ML-r2SCAN+rVV10 gives amorphous Ca52Hf24Al24 oxide (remark: a learned potential made the glass) a formation energy of -3.38 eV/atom. ML-r²SCAN predicts that ClMg$_2$N (space group Aea2, #41) has a hole mass of 2.77 m_e. ML-HSE06, on the structure from r2SCAN+U predicts that NiO$_5$Si$_2$ (space group P-1, #2) has an electronic permittivity of 2.74. ML-r2SCAN+rVV10 gives the (001) facet of Au$_2$Br$_3$Ti (space group P-1, #2) an ionization potential of 5.46 eV. ML-r2SCAN+rVV10 gives monolayer ZrS3 on Pd(111) a unrelaxed work of separation of 1.81 J/m². ML-r2SCAN+rVV10 gives P-3m1 Sb2Te(0001) on Pm-3m SmRh(100), fit 4 (remark: this method failed a lab check) a work of separation of 2.68 J/m². ML-r²SCAN gives Bi$_2$Mn$_3$Mo$_4$N (space group Pmmn, #59) a resistivity at 300 K of 80 μΩ cm. ML-HSE06 predicts that O$_7$Ti$_2$VZr (space group P4/nmm, #129) has a predicted band gap of 1.21 eV. ML-r2SCAN+rVV10 with HSE06 band edges predicts that the neodymium scandate (001)/tetragonal barium titanate (110) interface (remark: 4f levels left out) has a valence offset (film less substrate) of 0.14 eV. ML-r²SCAN gives Ag$_{21}$Al$_7$Ni$_8$Ta$_5$Zn$_{14}$ (space group Amm2, #38) a predicted band gap of 0.00 eV. ML-r²SCAN gives GaRu$_2$Sc$_4$Sn (space group R-3m, #166) a predicted band gap of 0.00 eV. ML-r2SCAN with HSE06 band edges gives Cl on O's site in BaO (space group P63/mmc) (in the growth that favours it most) (remark: further charges may be stable) a formation energy with Fermi level in mid gap of 0.26 eV. ML-r²SCAN gives C$_8$H$_8$N$_4$S (space group P-1, #2) (remark: without LO-TO splitting) a highest zone-center phonon of 3193 cm-1. ML-r2SCAN+rVV10 with HSE06 band edges predicts that the hafnium(10-10)/trigonal lanthanum oxide (0001) interface (remark: this method failed a lab check) has an electron barrier of 1.11 eV. ML-r²SCAN gives Mn$_2$Nb$_6$Ni (space group Fmmm, #69) a predicted band gap of 0.00 eV. ML-r2SCAN+rVV10 predicts that Al$_{12}$CaMn$_3$S$_{10}$Te$_{12}$ (space group C2, #5) has a predicted band gap of 2.17 eV. ML-r²SCAN gives As$_4$Ca$_3$Cu$_2$Zn$_2$ (space group P-3m1, #164) a hole mass of 0.234 m_e. ML-RPBE gives the (100) facet of Cr$_4$MgMnO$_8$ (space group F-43m, #216) an adsorption energy of OH by RPBE of -0.31 eV. ML-r²SCAN predicts that the Pt$_5$Ga$_3$/α-Ga$_2$O$_3$(11-20) interface has an interface energy of 1.27 J/m². ML-r2SCAN with hybrid band edges predicts that the Ti$_{0.7}$Hf$_{0.3}$O$_2$/gallium arsenide heterojunction (remark: a learned potential made the glass; this method failed a lab check) has an electron barrier of 0.83 eV. ML-r²SCAN gives amorphous Zn38Si37P25 oxide (remark: a learned potential made the glass) a static dielectric constant of 6.21. ML-r²SCAN predicts that Na$_4$P$_2$Se$_6$ (space group C2/m, #12) (remark: without LO-TO splitting) has a highest zone-center phonon of 465 cm-1. ML-HSE06 gives interstitial H in Sb2Te2S (space group R-3m) (remark: further charges may be stable) a transition level above valence band (+1/0) of 0.42 eV. ML-HSE06 predicts that Ga$_5$P$_3$Se$_3$ (space group Pmm2, #25) has a predicted band gap of 1.50 eV. ML-r2SCAN+rVV10 predicts that the (10-10) facet of Ag$_2$Cl$_6$Sn (space group P-31m, #162) has a surface energy of 0.21 J/m2. ML-HSE06 gives S on P's site in AlSiP (space group P3m1) (remark: further charges may be stable) a transition level above valence band (+1/0) of 1.63 eV. ML-r2SCAN+rVV10 predicts that a-InGeSi (atomic ratio In:Ge:Si = 50:29:21) (remark: a learned potential made the glass) has a density of 5.96 g/cm³. ML-r²SCAN gives B$_6$HfZr$_2$ (space group R-3m, #166) a formation energy of -1.07 eV/atom. ML-r²SCAN gives Fe3Te2 (space group R-3m) a resistivity at 300 K of 78 μΩ cm. ML-r2SCAN+rVV10 gives a-GeTeS (atomic ratio Ge:Te:S = 19:19:62) (remark: a learned potential made the glass) a density of 3.27 g/cm³. ML-r2SCAN+rVV10 gives Na3SnBi2 (space group C2/m) a predicted band gap of 0.00 eV. ML-r²SCAN gives Mg2Rh3Al9 (space group C2/c) a bulk modulus of 123 GPa.